Surrogate-model predictions

When a lithium interstitial next to an extra, interstitial nickel atom in ZrSiO4 (space group I41/amd) is calculated with ML-HSE06, the neutral complex dissociation energy is 0.9 eV.
When the P_Ge-Cu_i complex in zinc-blende SiGe (space group F-43m) (an ordered alloy) is calculated with ML-predicted HSE06, the binding energy (positive if they attract) (between neutral defects) is 0.88 eV.
We ran ML-predicted DFT-HSE06 on interstitial vanadium paired with interstitial Li in 2H-MoS2 and found that its association energy (Li_i^{+1} + vanadium_i^{0} → (Li_i-vanadium_i)^{+1}, positive means attraction) is 0.16 eV.
We ran estimated HSE06 on the nearest-neighbour pair of Ta occupying one B site and a single Be interstitial in cubic BAs (space group F-43m) and found that its neutral complex dissociation energy is 0.44 eV.